Estimated by a model fitted to DFT

surrogate r2SCAN+rVV10 predicts that Fd-3m HfMo2(100) on Fm-3m TiN(100) has a work of separation W_sep of 2.71 J/m^2. surrogate r2SCAN+rVV10 predicts that ErMg(100) grown on Ge2Sb2Te5(0001) (remark: this method failed a lab check: work of separation) has a work of separation W_sep of 2.65 J/m^2.